Machine-learning estimates, not calculations

We ran ML-estimated r²SCAN+rVV10 on the CuAu$_{3}$ (100)/ScSb (100) interface and found that its work of separation is 2.13 J/m².

When the Y$_{2}$BiO$_{2}$ (001)/TaB$_{2}$ (10-11) interface is calculated with ML-estimated r²SCAN+rVV10, the work of separation is 2.4 J/m².

We ran ML-estimated r²SCAN+rVV10 on the Ni$_{2}$In$_{3}$ (0001)/PtGe$_{2}$ (110) interface and found that its work of separation is 1.79 J/m².

We ran ML-estimated r²SCAN+rVV10 on the Sn (100)/Ru (10-10) interface and found that its work of separation is 3.46 J/m².

We ran ML-estimated r²SCAN+rVV10 on the Re (10-10)/Ag$_{3}$PSe$_{4}$ (010) interface (remark: this method failed a lab check: work of separation) and found that its work of separation is 2.24 J/m².

We ran ML-estimated r²SCAN+rVV10 on the Ni$_{5}$Ge$_{3}$ (110)/Mn$_{2}$Au (103) interface and found that its work of separation is 2.79 J/m².

When the 6H SiC (0001)A/V$_{2}$O$_{5}$ (001) interface is calculated with ML-estimated r²SCAN+rVV10, the work of separation is 2.22 J/m².

We ran ML-estimated r²SCAN+rVV10 on the Ag$_{3}$PS$_{4}$ (010)/CaZnF$_{4}$ (112) interface and found that its work of separation is 0.57 J/m².